- Rb2TiGe3O9 (space group P6_3/m, hexagonal): ML-DFT-r2SCAN hole eff. mass 4 m0
- KNaZnS2 (space group C2/c, monoclinic): ML-r2SCAN+rVV10 hole eff. mass 1.6 m0
- Gd5Mo2O12 (space group C2/m, monoclinic): ML-DFT-r2SCAN hole eff. mass 8 m0
- Cs2AlVCrP3O13 (space group P-1, triclinic): ML-r2SCAN+U hole eff. mass 19 m0